crystal  theory  remark  predicted gap with tail states [eV]
amorphous Si60Al28Ti12 oxide  ML-HSE06  a learned potential made the glass  4.53
amorphous Si92Mn8 oxynitride with 33% N  ML-r2SCAN  a learned potential made the glass  2.90